Rough figures, taken from calculations and perturbed at random.

Within the approximate r2SCAN approximation, the migration barrier height along [0 0 1] for Au migration by the interstitial mechanism in Si3N4 (P63/m, β-phase, charge +1) takes the value about 0.03 eV.
With exchange and correlation described by approximate HSE06, the E_mig for 3D diffusion for interstitial Pd (Pd_i) diffusion in Sc2O3 (scandium sesquioxide) (#206, bixbyite, doubly positive, unpaired electrons: 2) (remark: If the spin changes on the way, to 0 unpaired electrons, the barrier in r2SCAN could be as low as 1.37 eV; If the spin changes on the way, to 0 unpaired electrons, the barrier in HSE06 could be as low as 1.28 eV) is 2.12 eV.
The value we adopt for the approximate r2SCAN E_mig for 3D diffusion of V_C-mediated B_C diffusion in TiC (titanium(IV) carbide) (#225, rock-salt) is 2.74 eV.
This section concerns interstitial C (C_i) diffusion in ZnTe (zinc telluride) (#216, zinc-blende, net charge 0), whose E_mig for 3D diffusion in approximate r2SCAN is about 1.57 eV.
The approximate HSE06 functional places the E_mig for 3D diffusion for interstitial Be (Be_i) diffusion in Ge (germanium) (#227, diamond-cubic, doubly positive) at about 0.2 eV.
The E_mig for 3D diffusion obtained with approximate HSE06 for P migration by the interstitial mechanism in Y3Al5O12 (Ia-3d, garnet, charge -1) (remark: In r2SCAN a form with the displaced host atom further from the guest, or the host further rearranged, lies up to 0.3 eV below the lowest compact form) is 0.88 eV.
With exchange and correlation described by approximate HSE06, the E_mig for 3D diffusion for V_In-mediated Ge_In diffusion in InP (indium monophosphide) (#216, zinc-blende, doubly negative) is about 2.70 eV.
We report the approximate r2SCAN E_mig for 3D diffusion for interstitial Hf (Hf_i) diffusion in ZnSe (zinc monoselenide) (#216, zinc-blende, net charge +4) (remark: In r2SCAN a form with the displaced host atom further from the guest, or the host further rearranged, lies up to 0.1 eV below the lowest compact form) as 0.90 eV.
Based on approximate r2SCAN, the migration barrier height along [0 0 1] for interstitial N (N_i) diffusion in SnO2 (tin(IV) oxide) (#136, rutile, triply positive) is estimated at 0.43 eV.
The predicted migration barrier height along [0 1 0] for Ge migration by the interstitial mechanism in Ga2O3 (C2/m, β-phase, charge +2), using approximate HSE06, is 0.4 eV.
Checked the approximate HSE06 E_mig for 3D diffusion for V_O-mediated Cl_O diffusion in TiO2 (titanium(IV) oxide) (#136, rutile, triply positive) and got 1.94 eV.
Here the E_mig for 3D diffusion for Zn migration by the vacancy mechanism in Au (Fm-3m, fcc, on Au's site, paired with a vacancy of Au) is given by approximate r2SCAN as 0.2 eV.
For a system consisting of interstitial Pd (Pd_i) diffusion in Si3N4 (trisilicon tetranitride) (#176, β-phase, net charge 0), the approximate r2SCAN migration barrier height along [0 0 1] is 0.66 eV.
The predicted migration barrier height along [0 0 1] for interstitial B (B_i) diffusion in HfO2 (hafnium(IV) oxide) (#29, polar orthorhombic, triply positive), using approximate r2SCAN, is about 1.0 eV.
